# A fitted model's guesses (not first-principles results)

[ML-hybrid DFT (HSE06)] PrPtSb (P63mc) (remark: 4f levels left out): predicted energy gap = 0.00 eV